Machine-learning estimates, not calculations

[surrogate r²SCAN+rVV10] Im-3m W(110) on I4/mmm Ca4As2O(001) (remark: this method failed a lab check: work of separation): work of separation = 1.5 J/m²
[surrogate r²SCAN+rVV10] rhombohedral Ti5Al2C3(0001)/orthorhombic CsS(011) (remark: this method failed a lab check: work of separation): work of separation = 2.33 J/m²